Compound & Symmetry & Method & Result \\
\hline
Ca4La6Y2Zn5 & C222_1 & ML-r²SCAN & elastic constant (C44) 19 GPa \\
Bi5Nb3O15 & Pnc2 & ML-r²SCAN+rVV10 & distance to the next conduction band 0.2 eV \\
Zn16H12Pb3I2Br6 & Iba2 & ML-r²SCAN+rVV10 & predicted least direct gap with spin-orbit coupling 1.8 eV \\
MoGe2O6 & C2/c & ML-r²SCAN+U & Curie Weiss temperature 14 K \\